# Learned estimates of DFT results for possibly hypothetical materials (not simulated directly)

With ML-r2SCAN+rVV10 with HSE06 band edges, we obtain for a Ni(100) [Fm-3m]/CsPbCl3(100) [Pm-3m] Schottky contact, lattice match 3 (remark: this method failed a lab check) a φ_Bn of 0.82 eV.

Calculations on Fdd2 Y3Ge5(011) on I4/mmm K2MgH4(001) with ML-r2SCAN+rVV10 with HSE06 band edges (remark: this method failed a lab check) yield a φ_Bn of 2.10 eV.

With ML-r2SCAN+rVV10 with HSE06 band edges, we obtain for Im-3m Nb(110) on Pnma YF3(111) (remark: this method failed a lab check) a φ_Bn of 3.28 eV.

Calculations on a TaN(10-10) [P-6m2]/GeSb2Te4(0001) [R-3m] Schottky contact with ML-r2SCAN+rVV10 with HSE06 band edges (remark: this method failed a lab check) yield a φ_Bn of 0.52 eV.

Calculations on a Ta(110) [Im-3m]/Ca2SiO4(100) [Pnma] Schottky contact with ML-r2SCAN+rVV10 with HSE06 band edges (remark: this method failed a lab check) yield a φ_Bn of 1.47 eV.

Calculations on a W(100) [Pm-3n]/AgYTe2(001) [P-42_1m] Schottky contact with ML-r2SCAN+rVV10 with HSE06 band edges (remark: this method failed a lab check) yield a φ_Bn of 0.51 eV.

With ML-r2SCAN+rVV10 with HSE06 band edges, we obtain for an YSb(100) [Fm-3m]/MgMoN2(0001) [P6_3/mmc] Schottky contact, lattice match 3 (remark: this method failed a lab check) a φ_Bn of 1.55 eV.

With ML-r2SCAN+rVV10 with HSE06 band edges, we obtain for a CuTe(001) [Pmmn]/Y3GaO6(110) [Cmc2_1] Schottky contact (remark: this method failed a lab check) a φ_Bn of 3.80 eV.

Calculations on I4/mcm Mo5Si3(100) on I-42m Ag2ZnSnS4(103) with ML-r2SCAN+rVV10 with HSE06 band edges (remark: this method failed a lab check) yield a φ_Bn of 0.44 eV.

Calculations on a Ti2AlN(0001) [P6_3/mmc]/SnS2(0001) [P-3m1] Schottky contact with ML-r2SCAN+rVV10 with HSE06 band edges (remark: this method failed a lab check) yield a φ_Bn of 0.81 eV.

Calculations on a V2AlC(0001) [P6_3/mmc]/Fe2O3(0001) [R-3c] Schottky contact with ML-r2SCAN+rVV10 with HSE06 band edges (remark: this method failed a lab check) yield a φ_Bn of 0.80 eV.

Calculations on a NbN(10-12) [P-6m2]/Ba4As2O(001) [I4/mmm] Schottky contact with ML-r2SCAN+rVV10 with HSE06 band edges (remark: this method failed a lab check) yield a φ_Bn of -0.07 eV.

Calculations on P4/mmm FePt(101) on R-3c Ga2O3(10-11) with ML-r2SCAN+rVV10 with HSE06 band edges (remark: this method failed a lab check) yield a φ_Bn of 1.12 eV.

With ML-r2SCAN+rVV10 with HSE06 band edges, we obtain for a MgB2(0001) [P6/mmm]/CaMg2N2(10-11) [P-3m1] Schottky contact (remark: this method failed a lab check) a φ_Bn of 2.38 eV.

With ML-r2SCAN+rVV10 with HSE06 band edges, we obtain for a Pb(100) [Fm-3m]/CaSe(100) [Fm-3m] Schottky contact, lattice match 2 (remark: this method failed a lab check) a φ_Bn of 1.16 eV.

Calculations on Pnma Pt2Ge3(100) on P4/nmm LaOF(101) with ML-r2SCAN+rVV10 with HSE06 band edges (remark: this method failed a lab check) yield a φ_Bn of 3.18 eV.

With ML-r2SCAN+rVV10 with HSE06 band edges, we obtain for P4/mmm MnPt(110) on P212121 Rb2S5(001) (remark: this method failed a lab check) a φ_Bn of 1.58 eV.

Calculations on a W(110) [Im-3m]/CuAlO2(01-12) [R-3m] Schottky contact with ML-r2SCAN+rVV10 with HSE06 band edges (remark: this method failed a lab check) yield a φ_Bn of 1.61 eV.

Calculations on Pnma Co2Si(101) on Pnma CaMnO3(010) with ML-r2SCAN+rVV10 with HSE06 band edges (remark: this method failed a lab check) yield a φ_Bn of -0.09 eV.

Calculations on a ZrGe2(010) [Cmcm]/Sr2In2O5(100) [Ima2] Schottky contact with ML-r2SCAN+rVV10 with HSE06 band edges (remark: this method failed a lab check) yield a φ_Bn of 0.34 eV.

With ML-r2SCAN+rVV10 with HSE06 band edges, we obtain for an Y2C(10-14) [R-3m]/CaS(100) [Fm-3m] Schottky contact (remark: this method failed a lab check) a φ_Bn of 0.30 eV.

With ML-r2SCAN+rVV10 with HSE06 band edges, we obtain for a PtCoO2(0001) [R-3m]/ZnF2(100) [P4_2/mnm] Schottky contact, lattice match 2 (remark: this method failed a lab check) a φ_Bn of 2.06 eV.

With ML-r2SCAN+rVV10 with HSE06 band edges, we obtain for a Cr2AlC(0001) [P6_3/mmc]/PdSe(100) [P4_2/mbc] Schottky contact (remark: this method failed a lab check) a φ_Bn of 0.21 eV.

Calculations on Pm-3n W(110) on P21/c SrBiO3(010) with ML-r2SCAN+rVV10 with HSE06 band edges (remark: this method failed a lab check) yield a φ_Bn of -0.15 eV.